Estimates, from a fitted model

# ML-estimated modulus of compression [GPa]; ML-estimated thermal conductivity [W/(m K)]; ML-estimated modulus of rigidity [gigapascals]
Sr2MnReO6 154, 2.64, 59
Mg6As7Pd10Pt18 168, 25.7, 56
La2SeF4 83, 2.78, 41.5
Cd0.31Ca0.69O 120, 5.8, 68
CsV(NiO3)2 61, 2.29, 29.2
Ni0.36Au0.64 174, 88, 44.2
Ge7Au3 93, 16.8, 25.2
GeB2Mo5 272, 22.0, 139
Dy2Ti2Te7 38.5, 1.46, 23.0
Nb2Y2C 105, 14.5, 43.0
Hf5Sn4Rh2 132, 7.0, 65
La2Sc3P5 90, 3.20, 56
Be0.96Mn0.04O2H2 42.0, 6.5, 29.9
Ta0.4Ba3Nb0.6MoO8.5 72, 1.10, 38.9
Te0.4O0.6 47.9, 2.88, 25.8
TiAs2 125, 5.9, 79
Ba2.85NbFe0.15MoO8.5 87, 1.28, 45.8
Rb4ScSnBr9 13.7, 0.327, 7.0
Sn5Te4S 38.5, 1.15, 19.7
Na6CeInSb12O24 35.7, 1.49, 17.0
YTiS3 80, 1.15, 38.6
HBi(GeO3)2 64, 1.62, 33.9
Sb2Rh2Cl2O5 42.3, 2.77, 27.3
Li2PtBr6 18.6, 1.08, 8.7